Estimates from a network trained on simulations for known or invented materials (not simulated directly):

We ran ML-r²SCAN on orthorhombic MoZn4 (Pmma, orthorhombic) and found that its reflectance at 550 nm is 50.4 %.
When orthorhombic Cd2OSe2Zn (Cmc21, orthorhombic) (absolute temperature 300 K) is calculated with ML-r2SCAN+rVV10, the frequency ω at which the normalized cumulative κL reaches 50% is 28.5 cm^-1.
When tetragonal AuCaGa3 (I4mm, tetragonal) is calculated with ML-r²SCAN, the F_vib including zero-point energy at 600 K is -197 meV atom⁻¹.
When orthorhombic BiInSe4Zn (Imma, orthorhombic) is calculated with ML-r²SCAN, the phonon zero-point energy EZP is 22.2 meV atom⁻¹.
When monoclinic AsBiInP (P21, monoclinic) is calculated with ML-r2SCAN+rVV10, the phonon zero-point energy EZP is 28.3 meV atom⁻¹.
We ran ML-r²SCAN on monoclinic Ru2Y2Zr (C2/c, monoclinic) and found that its magnetic moment is 0.000 Bohr magnetons per atom.
When orthorhombic CoMgO6Te (Amm2, orthorhombic) (absolute temperature 300 K) is calculated with ML-r2SCAN+U, the four-phonon scattering as a percentage of all scattering of heat-carrying phonons is 4.43.
When orthorhombic La2LiO4Rb (Cmcm, orthorhombic) is calculated with ML-r2SCAN shifted to the HSE06 gap, the E_onset (direct absorption, α = 10/μm) is 5.72 eV.